Surrogate-model predictions

{"formula": "baddeleyite-type HfO2", "case": "C_Hf-F_i complex", "xc": "ML-predicted HSE06", "binding energy in the neutral charge state [eV]": 1.22}